Predictions of a model fitted to DFT (not simulated directly):

We ran ML-r2SCAN on monoclinic Cs3V5O14 (P2/m) (remark: without LO-TO splitting) and found that its highest Γ-point phonon frequency is 1049 cm^-1.
When AcInTe2 (I41/amd) is calculated with ML-r2SCAN (remark: without LO-TO splitting), the highest Γ-point phonon frequency is 119 cm^-1.
When orthorhombic ZnSnP14 (Pnma) is calculated with ML-r2SCAN (remark: without LO-TO splitting), the highest Γ-point phonon frequency is 475 cm^-1.
When monoclinic NiZnSi2O6 (C2/c) is calculated with ML-r2SCAN (remark: without LO-TO splitting), the highest Γ-point phonon frequency is 1039 cm^-1.